{"formula": "BaAs₄Ga₆", "sg": "R3̄, no. 148", "xc": "ML-r²SCAN", "elastic constant (C13) [GPa]": 29}
{"formula": "Zr7Y2Pt2Pa2O24", "sg": "Immm", "xc": "ML-r²SCAN", "cohesive energy [eV/atom]": 7.21}
{"formula": "Pu2Ni3Si5", "sg": "Ibam", "xc": "ML-r²SCAN", "elastic constant (C66) [GPa]": 98.1}
{"formula": "NbNi3 on diamond(111)", "xc": "ML-r2SCAN with HSE06 band edges", "remark": "this method failed a lab check", "hole barrier [eV]": 1.09}